Machine-learning estimates, not calculations

With estimated r2SCAN+rVV10, we obtain for cubic LaNi2(110) grown on face-centered cubic Pt(100) a separation work of 4.45 J/m2.
With estimated r2SCAN+rVV10, we obtain for tetragonal CdZnTe2(001) [zincblende (100)] grown on orthorhombic Ba2PdF6(100) a separation work of 0.89 J/m2.
Calculations on cubic Si(111) grown on tetragonal Cs2HgO2(101) with estimated r2SCAN+rVV10 yield a separation work of 0.38 J/m2.
Calculations on P4/mmm MnPt(110) on Pm-3m LaCd(111) with estimated r2SCAN+rVV10 yield a separation work of 2.72 J/m2.
With estimated r2SCAN+rVV10, we obtain for cubic Ta3Al2C(100) grown on face-centered cubic Pd(100) a separation work of 4.87 J/m2.
With estimated r2SCAN+rVV10, we obtain for cubic Laves phase YRh2(111) grown on CrB-type TaB(111) a separation work of 3.79 J/m2.
Calculations on P63/mmc TiSe(10-10) on I41/amd MoB(001) with estimated r2SCAN+rVV10 yield a separation work of 2.33 J/m2.
With estimated r2SCAN+rVV10, we obtain for trigonal SrMg2As2(10-11) grown on orthorhombic BaZnF4(010) a separation work of 0.5 J/m2.